Output of a DFT surrogate for possibly hypothetical materials (not simulated directly).

With ML-r2SCAN+rVV10 with HSE06 band edges, we obtain for the point defect S_{Se} in GaHfSe3 in R-3, #148 (in the growth environment that most promotes this defect) (remark: further charges may be stable) a formation energy with Fermi level in mid gap of 0.19 eV.

Calculations on the point defect I_{Se} in LaSe2 in P2_1/c, #14 (in the growth environment that most promotes this defect) with ML-r2SCAN+rVV10 with HSE06 band edges (remark: further charges may be stable) yield a formation energy with Fermi level in mid gap of 1.45 eV.

With ML-r2SCAN+rVV10 with HSE06 band edges, we obtain for the point defect Cl_{i} in HgGa4As4Se in R3m, #160 (in the growth environment that most promotes this defect) (remark: further charges may be stable) a formation energy with Fermi level in mid gap of 2.52 eV.

With ML-r2SCAN with HSE06 band edges, we obtain for the point defect Ti_{Ta} in Li7TaO6 in R3, #146 (in the growth environment that most promotes this defect) (remark: further charges may be stable) a formation energy with Fermi level in mid gap of -0.25 eV.

Calculations on the point defect Li_{i} in Ca3Bi2Zr3O12 in Ia-3d, #230 (in the growth environment that most promotes this defect) with ML-r2SCAN with HSE06 band edges (remark: further charges may be stable) yield a formation energy with Fermi level in mid gap of 1.25 eV.

Calculations on the point defect Cu_{Li} in Rb12LiFe3MoO14 in P-1, #2 (in the growth environment that most promotes this defect) with ML-r2SCAN with HSE06 band edges (remark: further charges may be stable) yield a formation energy with Fermi level in mid gap of 0.30 eV.

Calculations on Cl on S's site in SrSI in C2/m with an ML model of the study of a defect (r2SCAN+rVV10, against HSE06's band edges) (remark: further charges may be stable) yield a defect's formation energy in mid-gap, under the growth that favours it of 1.34 eV.

Calculations on the point defect Mn_{i} in BP in R3m, #160 with an ML model of the study of a defect (r2SCAN, against HSE06's band edges) (remark: further charges may be stable) yield a defect's formation energy in mid-gap, under the growth that favours it of 4.48 eV.

Calculations on Zr on Y's site in Y2SiO5 in C2/c (in the growth that favours it most) with ML-r2SCAN with HSE06 band edges (remark: further charges may be stable) yield a formation energy with Fermi level in mid gap of -0.83 eV.

With ML-r2SCAN with HSE06 band edges, we obtain for the point defect O_{i} in C2H12N2O7P2 in P-1, #2 (in the growth environment that most promotes this defect) (remark: further charges may be stable) a formation energy with Fermi level in mid gap of 2.51 eV.

Calculations on the point defect F_{O} in H6C6NO2 in P2_1, #4 (in the growth environment that most promotes this defect) with ML-r2SCAN with HSE06 band edges (remark: further charges may be stable) yield a formation energy with Fermi level in mid gap of 1.59 eV.

With ML-r2SCAN with HSE06 band edges, we obtain for K on Ba's site in Ba2InGaO5 in Imma (in the growth that favours it most) (remark: further charges may be stable) a formation energy with Fermi level in mid gap of 0.28 eV.

Calculations on the point defect Pd_{i} in BeGa2GeN4 in I-42m, #121 (in the growth environment that most promotes this defect) with ML-r2SCAN+rVV10 with HSE06 band edges (remark: further charges may be stable) yield a formation energy with Fermi level in mid gap of 7.00 eV.

With ML-r2SCAN with HSE06 band edges, we obtain for the point defect H_{i} in Rb3AgGe4 in F-43m, #216 (in the growth environment that most promotes this defect) (remark: further charges may be stable) a formation energy with Fermi level in mid gap of 1.29 eV.

Calculations on the point defect H_{i} in ScPtSb in F-43m, #216 (in the growth environment that most promotes this defect) with ML-r2SCAN with HSE06 band edges (remark: further charges may be stable) yield a formation energy with Fermi level in mid gap of 1.71 eV.

With ML-r2SCAN with HSE06 band edges, we obtain for Ge vacancy in Mg2Cd2SiGeP8 in Cmcm (in the growth that favours it most) (remark: further charges may be stable) a formation energy with Fermi level in mid gap of 1.78 eV.